Compound & Space group & Method & Result \\
\hline
monoclinic RbLiTl$_2$I$_4$ & P2/m & ML-r2SCAN+rVV10 & hole effective mass 0.92 mₑ \\
triclinic AlRuF$_6$ & P$\bar{1}$ & ML-PBEsol+U & static dielectric constant κ 5.42 \\